Y6Th4Sc3Al3N5 (Pmm2)
functional: ML-DFT (r2SCAN)
highest phonon frequency: 473 cm-1